Estimates for ideal, clean interfaces

[ML-estimated r2SCAN+rVV10] cubic Bi2Ru2O7 (110) on top of W (110) [Pm-3n]: work of separation = 5 J/m²
[ML-estimated r2SCAN+rVV10] tetragonal NbBO4 (110) on top of tetragonal OsAl2 (101): work of separation = 1.6 J/m²
[ML-estimated r2SCAN+rVV10] P21/m PbTi3O7(001) on I-42d CuInS2(101): work of separation = 0.6 J/m²
[ML-estimated r2SCAN+rVV10] cubic HfC (100) on top of cubic TbZn (110): work of separation = 2.2 J/m²
[ML-estimated r2SCAN+rVV10] La(111) on Ga2O3(0001) (corundum structure) (remark: this method failed a lab check: a work of adhesion's change between two substrates): work of separation = 2.5 J/m²
[ML-estimated r2SCAN+rVV10] cubic Mg2GeO4 (111) on top of orthorhombic Ag2SeO4 (001): work of separation = 1.9 J/m²
[ML-estimated r2SCAN+rVV10] Fm-3m ThN(111) on I4/mcm Mo5Ge3(101): work of separation = 3.5 J/m²
[ML-estimated r2SCAN+rVV10] tetragonal Ir3Si (001) on top of hexagonal WC (10-10): work of separation = 4.8 J/m²
[ML-estimated r2SCAN+rVV10] cubic BAs (110) on top of orthorhombic CrSBr (001): work of separation = 0.3 J/m²
[ML-estimated r2SCAN+rVV10] cubic V3Si (100) on top of rhombohedral MgCN2 (11-20) (remark: this method failed a lab check: work of separation): work of separation = 1.3 J/m²
[ML-estimated r2SCAN+rVV10] Os (0001) coating on MoSi-ended A15-structured Mo3Si (001) (remark: this method has passed no lab check, and failed one on pairs that react): work of separation = 4.9 J/m²
[ML-estimated r2SCAN+rVV10] Cmcm YGe3(001) on Pm-3n W(111): work of separation = 4.1 J/m²
[ML-estimated r2SCAN+rVV10] P63/mmc Ti2AlN(0001) on C2/c Ta6S(100): work of separation = 4.1 J/m²
[ML-estimated r2SCAN+rVV10] Pnma CoB(210) on Amm2 BaTiO3(010) (remark: this method failed a lab check: work of separation): work of separation = 1.1 J/m²
[ML-estimated r2SCAN+rVV10] Ce (001) coating on TiO2 (110) (brookite type) (remark: this method failed a lab check: a work of adhesion's change between two substrates): work of separation = 2.5 J/m²
[ML-estimated r2SCAN+rVV10] hexagonal Ti2GaN (0001) on top of cubic Yb (100): work of separation = 2.4 J/m²
[ML-estimated r2SCAN+rVV10] hexagonal Mo2GaC (0001) on top of tetragonal NbAs (101): work of separation = 4.2 J/m²
[ML-estimated r2SCAN+rVV10] Cu (001) coating on B-type pentoxide-structured Nb2O5 (100) (remark: this method failed a lab check: a work of adhesion's change between two substrates): work of separation = 1.1 J/m²
[ML-estimated r2SCAN+rVV10] tetragonal Ba2ZrS4 (001) on top of rhombohedral NaYS2 (10-14): work of separation = 0.6 J/m²
[ML-estimated r2SCAN+rVV10] hexagonal Nb2AlC (0001) on top of rhombohedral TeO3 (0001) (remark: this method failed a lab check: work of separation): work of separation = 7 J/m²
[ML-estimated r2SCAN+rVV10] orthorhombic Sr3SiO (010) on top of cubic SrSe (100): work of separation = 0.6 J/m²
[ML-estimated r2SCAN+rVV10] Cmc21 BaZnF4(010) on P63/mmc CaIn2P2(10-10): work of separation = 0.4 J/m²
[ML-estimated r2SCAN+rVV10] orthorhombic Ta3S2 (010) on top of cubic NaCl (100) (remark: this method failed a lab check: work of separation): work of separation = 0.2 J/m²
[ML-estimated r2SCAN+rVV10] hexagonal WN (10-12) on top of cubic CuI (110) (remark: this method failed a lab check: work of separation): work of separation = 1.9 J/m²
[ML-estimated r2SCAN+rVV10] cubic V3Ge (111) on top of tetragonal Sn (101): work of separation = 3 J/m²
[ML-estimated r2SCAN+rVV10] hexagonal YSi2 (10-10) on top of cubic Au (111): work of separation = 2.2 J/m²
[ML-estimated r2SCAN+rVV10] Pm-3m HoTl(110) on Pm-3m YbHg(111): work of separation = 1.8 J/m²
[ML-estimated r2SCAN+rVV10] hexagonal TaGe2 (0001) on top of hexagonal Y5Si3 (0001): work of separation = 2.7 J/m²
[ML-estimated r2SCAN+rVV10] Pm-3m Ni3Si(110) on I-43d Bi4Si3O12(110) (remark: this method failed a lab check: work of separation): work of separation = 1.5 J/m²
[ML-estimated r2SCAN+rVV10] P63/mmc Ta3AlC2(0001) on Fd-3m ScNi2(111): work of separation = 5 J/m²
[ML-estimated r2SCAN+rVV10] cubic YPt2 (100) on top of cubic SrF2 (110) (remark: this method failed a lab check: work of separation): work of separation = 1.2 J/m²
[ML-estimated r2SCAN+rVV10] tetragonal CdSnP2 (110) on top of orthorhombic LaLuO3 (001): work of separation = 1.3 J/m²